cubic double perovskite Sr₂MgWO₆, absolute temperature 300 K | ML-r2SCAN | heat capacity weighted anharmonic linewidth percent of frequency: 3.33
Pmn21 Cu2MgSiS4(110) on Cmcm Al2TiO5(010) | ML-r2SCAN+rVV10 with HSE06 band edges | conduction offset (film less substrate): 1.52 eV
ordered Ba₀.₅Ca₀.₅S [R3̄m, rhombohedral] | ML-r2SCAN+rVV10 | hole mass (in the ab plane): 1.07 m_e
Sc4Pd3Pt [R-3m] | ML-r2SCAN | interband ε2 (3 eV): 4.04